ML estimates for possibly hypothetical materials:

1. AlYB2O6 (space group No. 15): ML-r²SCAN modulus of rigidity 106 GPa
2. ZnRh4Si3 (space group No. 65): ML-r²SCAN modulus of rigidity 75 GPa
3. SiAg7Sn7PdC24 (space group No. 160): ML-r²SCAN modulus of rigidity 51 GPa
4. ordered Hf0.5Ti0.5As (space group No. 186): ML-r2SCAN+rVV10 modulus of rigidity 79 GPa
5. Ir2FeScB (space group No. 123): ML-r²SCAN modulus of rigidity 111 GPa
6. Ca3MgZn8 (space group R3m): ML-r²SCAN modulus of rigidity 29.4 GPa
7. Mg4Be2CdHgSe8 (space group Cmm2): ML-r²SCAN modulus of rigidity 22.1 GPa
8. PtCu2Co5Sc6Hf2 (space group No. 65): ML-r²SCAN modulus of rigidity 62 GPa
9. Sc10Ho4SbSe12S3 (space group No. 1): ML-r²SCAN modulus of rigidity 45.6 GPa
10. IrMg3O6 (space group No. 146): ML-r²SCAN modulus of rigidity 81 GPa
11. Sn2LaS (space group No. 129): ML-r2SCAN+rVV10 modulus of rigidity 31.7 GPa
12. PtMgLa (space group No. 12): ML-r²SCAN modulus of rigidity 23.3 GPa
13. CaPd6Ag6 (space group Immm): ML-r²SCAN modulus of rigidity 37.3 GPa
14. Mn2CrGeC (space group No. 121): ML-r²SCAN modulus of rigidity 68 GPa
15. InKCs2Cl6 (space group No. 166): ML-r2SCAN+rVV10 modulus of rigidity 9.1 GPa
16. Zr2Ga (space group Cmcm): ML-r²SCAN modulus of rigidity 51 GPa